Surrogate-model predictions for materials that may not exist (not simulated directly):

[ML-r2SCAN+rVV10] tetragonal CaWO4(001) on orthorhombic Ca2GeO4(100) (remark: this method failed a lab check): interfacial work of separation = 0.95 J/m^2
[ML-PBEsol] Al2FeNb6 (P-62m): bulk resistivity at room temperature = 53 uOhm cm
[ML-r2SCAN] amorphous Fe87B9Ti4 (remark: a learned potential made the glass): mass density = 7.39 g/cm3
[ML-r2SCAN+rVV10] 1L-MoTe2 contacted by NiTe2: W_ad (unrelaxed) = 0.31 J/m^2
[ML-r2SCAN] LiCdF4 (I4/mcm), at 300 K: k_L (no isotope scattering) = 2.44 W/mK
[ML-r2SCAN+rVV10 with HSE06 band edges] F-43m SiC(110) on Pm-3m SrTiO3(100): VBO (SiC relative to SrTiO3) = 1.97 eV
[ML-HSE06 + spin-orbit coupling] Ge0.1875Si0.8125/Sn0.09375Si0.90625 interface, (110) orientation, at the in-plane lattice constant of GaAs (remark: this method failed a lab check): CBO (Si0.90625Sn0.09375 relative to Si0.8125Ge0.1875) = 0.01 eV
[ML-r2SCAN+rVV10] non-crystalline 31.6In2O3–57.9ZnO–10.5HfO2 (mol%) (remark: a learned potential made the glass): elastic modulus (E) = 106 GPa
[ML-r2SCAN] non-crystalline 56.4Al2O3–29.1HfO2–14.5La2O3 (mol%) (remark: a learned potential made the glass): DC dielectric constant = 13.3
[ML-r2SCAN+rVV10] Bi(0001) on MoO2(−101) (tugarinovite structure) (remark: this method failed a lab check): interfacial work of separation = 0.36 J/m^2
[ML-r2SCAN and r2SCAN+rVV10] Zn2AuScTe4 (I-42m): ion-clamped dielectric constant = 8.8
[ML-HSE06] Ga4CdCa3Si3GeAs12 (Cc), V_As (remark: further charges may be stable): (+1/0) thermodynamic transition level above the valence band edge = 0.52 eV